Predictions of a model fitted to DFT (not first-principles results):

orthorhombic Mg2RuH4 (space group #63) was studied in ML-DFT-r2SCAN, where its estimated bandgap energy equals 1.3 eV. 1L-SnSe2/Pb(110) was studied in ML-r2SCAN+rVV10, where its Wad (unrelaxed) equals 0.7 J m-2. Within an ML model of a dielectric-dependent hybrid with spin–orbit coupling, β-Al1.25Ga0.75O3/β-Al0.75In0.25GaO3 on β-Ga2O3(−201) (remark: this method failed a lab check) is found to have a valence band step from β-Al0.75In0.25GaO3 to β-Al1.25Ga0.75O3 of -0.3 eV. Within ML-DFT-r2SCAN, CaAl6O10 (space group P63mc) is found to have an effective hole mass of 2.6 m₀. PtMnSe2 (space group Pmc21) was studied in ML-DFT-r2SCAN, where its compression modulus equals 52 GPa. Within ML-r2SCAN and r2SCAN+rVV10, tetragonal RbYS4 (space group #125) is found to have a static relative permittivity of 9. Within ML-r2SCAN+rVV10, α-Ga(111) grown on cubic AuZn(111) (remark: this method failed a lab check) is found to have an ideal work of separation of 2.1 J m-2. Within ML-r2SCAN+rVV10, amorphous Zn53Sn29La18 oxide (remark: a learned potential made the glass) is found to have a gravimetric density of 6.2 g cm⁻³. Within ML-r2SCAN+rVV10 with HSE06 band edges, tetragonal Ca2ZnN2(001)/cubic BAs(110), coincidence cell 2 is found to have a valence band step from BAs to Ca2ZnN2 of 0.6 eV. Bi2GaCoO6 (space group R3) (at 300 K) was studied in ML-r2SCAN+U, where its lattice thermal conductivity κl in the absence of isotopic disorder equals 4 W/(m K). Al3Sc(111) on CaWO4(112) (scheelite structure) was studied in ML-r2SCAN+rVV10 with HSE06 band edges, where its n-type Schottky barrier height equals 0.9 eV. Within ML-DFT-r2SCAN, Ag/Ga site exchange in tetragonal Ba2Th2Cd3Ga4AgGe6 (space group #107) (charge: 0) is found to have an energy required to interchange two atoms on nearby lattice sites of -0.1 eV. monoclinic TlPbBr3 (space group #12) was studied in ML-r2SCAN+rVV10, where its estimated bandgap energy equals 2.8 eV. Within ML-r2SCAN+rVV10, amorphous P57Hf43 oxide (remark: a learned potential made the glass) is found to have a Young's modulus E of 71 GPa. Nb migration by the vacancy mechanism in Nb3Au (space group Pm-3n) (path: the easiest) was studied in ML-r2SCAN on a learned potential's paths, where its migration energy barrier equals 0.6 eV. Within ML-DFT-r2SCAN, Li2HfTaIn12 (space group I-42m) is found to have an estimated bandgap energy of 0.0 eV.